# A fitted model's guesses (not calculations)

Crystal; Theory; Remark; Work of separation W_sep without relaxation [J/m2]
interface between largely disordered PtNi and amorphous HfO2; ML-r2SCAN; a learned potential made the glass; 1.67